Surrogate-model predictions

Q: What does ML-predicted HSE give for the beryllium-tellurium pair (Be(Hf)–Te(O)) in ferroelectric orthorhombic hafnium oxide?
A: The binding energy (isolated defects minus complex) for Fermi level at the host's own trapped hole's level is 3.53 eV.

Q: What does ML-predicted HSE give for W(i) migration in 3C-silicon carbide (2+ charge state)?
A: The migration barrier is 2.12 eV.

Q: What does ML-estimated HSE give for the chlorine-strontium pair (Cl(O)–Sr(Al)) in α-alumina (remark: shallow levels aren't counted)?
A: The (+/0) donor level above the valence band is 0.97 eV.

Task: estimate the estimated HSE result for the silver-magnesium pair (Ag(C)–Mg(C)) in carbon (space group Fd-3m) (remark: shallow levels aren't counted).
Answer: (+/0) donor level above the valence band 0.96 eV

Q: What does ML-predicted HSE give for the arsenic-manganese pair (As(N)–Mn(Al)) in aluminum nitride?
A: The binding energy (isolated defects minus complex) for As(N)[0] + Mn(Al)[+] ⇌ (As(N)–Mn(Al))[+] is 1.36 eV.

Task: estimate the ML-estimated HSE result for Br migration by the interstitial mechanism in BN (space group F-43m) (zinc-blende, charge +1).
Answer: migration barrier 2.84 eV

Q: What does surrogate HSE give for the beryllium-tungsten pair (Be(Ga)–W(Ga)) in gallium arsenide (remark: shallow levels aren't counted)?
A: The (2+/+) double donor level above the valence band is 0.4 eV.

Q: What does ML-estimated HSE give for Cr(i) migration in silicon (1+ charge state)?
A: The migration barrier is 0.75 eV.

Task: estimate the ML-predicted HSE result for the silicon-hydrogen pair (Si(O)–H(i)) in beta-gallium oxide.
Answer: binding energy (isolated defects minus complex) for Si(O)[0] + H(i)[+] ⇌ (Si(O)–H(i))[+] 0.39 eV

Task: estimate the estimated HSE result for the carbon-strontium pair (C(Hf)–Sr(Hf)) in HZO (space group Pc) (modeled as an ordered alloy).
Answer: binding energy (isolated defects minus complex) for neutral defects 1.98 eV

Q: What does estimated HSE give for the cadmium-carbon pair (Cd(Ga)–C(i)) in gallium phosphide?
A: The binding energy (isolated defects minus complex) for Cd(Ga)[-] + C(i)[+] ⇌ (Cd(Ga)–C(i))[0] is 0.79 eV.

Task: estimate the ML-estimated HSE result for a complex of Al incorporated on the Zn sublattice and B incorporated on the Zn sublattice in zinc(II) oxide (ZnO).
Answer: binding energy (isolated defects minus complex) for Al(Zn)[+] + B(Zn)[+] ⇌ (Al(Zn)–B(Zn))[2+] -0.49 eV

Q: What does ML-estimated HSE give for the yttrium-potassium pair (Y(Si)–K(i)) in α-quartz silica (space group P3_221)?
A: The binding energy (isolated defects minus complex) for Y(Si)[-] + K(i)[+] ⇌ (Y(Si)–K(i))[0] is 1.43 eV.

Q: What does ML-predicted HSE give for the phosphorus-silicon pair (P(O)–Si(Zr)) in monoclinic zirconia (space group P2_1/c) (remark: shallow levels aren't counted)?
A: The (5+/3+) transition level above the valence band is 2.18 eV.

Task: estimate the estimated HSE result for Mn on Ga's site next to interstitial Cu in wurtzite GaN (space group P63mc).
Answer: binding energy (isolated defects minus complex) for Mn(Ga)[0] + Cu(i)[+] ⇌ (Mn(Ga)–Cu(i))[+] 0.84 eV

Task: estimate the ML-estimated HSE result for diffusion of germanium-site oxygen via germanium vacancies in germanium (2- charge state).
Answer: migration barrier 1.34 eV

Q: What does ML-HSE give for Zr migration by the interstitial mechanism in CaF2 (space group Fm-3m) (fluorite-type, charge 0)?
A: The migration barrier is 1.28 eV.

Q: What does estimated HSE give for the aluminum-silicon pair (Al(B)–Si(B)) in cubic boron arsenide?
A: The binding energy (isolated defects minus complex) for Al(B)[0] + Si(B)[+] ⇌ (Al(B)–Si(B))[+] is -0.04 eV.

Task: estimate the ML-estimated HSE result for the arsenic-gallium pair (As(S)–Ga(Zn)) in zincblende zinc sulfide (space group F-43m) (remark: shallow levels aren't counted).
Answer: (+/0) donor level above the valence band 0.33 eV

Task: estimate the estimated HSE result for the zirconium-oxygen pair (Zr(Si)–O(i)) in beta-silicon nitride (remark: shallow levels aren't counted).
Answer: (0/2-) transition level above the valence band 2.33 eV

Task: estimate the ML-estimated HSE result for Ca on Si's site next to S on O's site in Si2N2O (space group Cmc21).
Answer: binding energy (isolated defects minus complex) for neutral defects 2.35 eV

Task: estimate the estimated HSE result for the tantalum-zirconium pair (Ta(W)–Zr(W)) in 2H-tungsten diselenide.
Answer: binding energy (isolated defects minus complex) for Ta(W)[-] + Zr(W)[0] ⇌ (Ta(W)–Zr(W))[-] -0.03 eV

Q: What does ML-HSE give for the carbon-tellurium pair (C(O)–Te(O)) in ceria (CeO2) (space group Fm-3m)?
A: The binding energy (isolated defects minus complex) for C(O)[6+] + Te(O)[2+] ⇌ (C(O)–Te(O))[8+] is -0.38 eV.